The following values are all machine-learning estimates of the named functional's results, rather than calculations or measurements. Some random noise has been added.

Modelling Ga(010) on MgF2(100) (rutile structure) with Al at 12.5 atoms per nm² where the two meet (remark: this method failed a lab check: a work of adhesion's change between two substrates) with ML-predicted r2SCAN+rVV10, one finds that the impurity-modified work of separation is 0.4 J/m2.
The predicted relaxed work of separation for the Rh(001)/O-ended delafossite-type PdCoO2(0001) stack with 2.4 atoms of B per square nanometre between the layers (remark: not checked against measurements), using ML-predicted r2SCAN, is about 2.2 J/m².
ML-predicted r2SCAN | Sb(0001) in contact with TaN-ended ε-TaN-type TaN(11-21) across an interface containing 1.0e15 atoms/cm² of O (remark: not checked against measurements) | relaxed work of separation | 0.1 J/m²
Checked the ML-predicted r2SCAN+rVV10 relaxed work of separation for Ir(111)/rutile-type RuO2(110) with 10.2 atoms/nm² of S between film and substrate (remark: this method has passed no lab check, and failed one on pairs that react) and got 0.5 J/m2.
Checked the ML-predicted r2SCAN relaxed adhesion energy (work per area to split the interface, minimized over which surface keeps the impurity) for Nb(110) on MgO(001) (rock salt structure) with S at 2.8 atoms per nm² between them (remark: not checked against measurements) and got 0.05 J/m2.
This section concerns CoAl(110) deposited over 9.8 Al atoms per square nanometre on Co-ended CoSi(111) (FeSi structure) (remark: not checked against measurements), whose relaxed work of adhesion in ML-predicted r2SCAN is 2.74 J/m2.
If ML-predicted r2SCAN+rVV10 is used for Cr(110) in contact with Pb-ended tetragonal perovskite-type PbTiO3(100) across an interface containing O impurities at 1.3e15 cm⁻² (remark: this method failed a lab check: a work of adhesion's change between two substrates), the resulting work of separation is about 0.8 J/m2.
The ML-predicted r2SCAN number for the separation energy per unit area (after relaxation, impurity kept on the side that minimizes the energy) of Sn(100) on wurtzite-type ZnO(10-10) with Cr impurities at 2.6e14 cm⁻² where the two meet (remark: not checked against measurements) is about 1.0 J/m².
Estimated relaxed separation work (lower of the values for leaving the impurity on the film or on the substrate) for a film of RuAl(110) on Re-ended rhenium diboride-type ReB2(0001) with 1.2e15 atoms/cm² of C at the interface (remark: this method has passed no lab check, and failed one on pairs that react) (ML-predicted r2SCAN+rVV10): 3.9 J/m2.
The ML-predicted r2SCAN+rVV10 number for the interfacial work of separation of the Co(0001)/Ta2O5(100) (B-type pentoxide structure) boundary decorated with 8.7e14 O atoms per square centimetre (remark: this method failed a lab check: a work of adhesion's change between two substrates) is 0.4 J/m2.
For the Pt(001)-on-tetragonal zirconia-type HfO2(101) interface carrying O at a coverage of 0.90 ML (remark: this method failed a lab check: a work of adhesion's change between two substrates), ML-predicted r2SCAN+rVV10 gives the relaxed interfacial work of separation as 1.5 J/m2.
The entry for the interface between Ni(111) and rutile-type RuO2(100) containing 3.6e14 atoms/cm² of S (remark: this method has passed no lab check, and failed one on pairs that react) records the ML-predicted r2SCAN+rVV10 work of separation after relaxation as 1.5 J/m².
In the case of Tl(0001) on β-gallia-type Ga2O3(100) with 8.5 P atoms per square nanometre between them (remark: this method failed a lab check: a work of adhesion's change between two substrates), the impurity-modified work of separation from ML-predicted r2SCAN+rVV10 is about 0.6 J/m2.
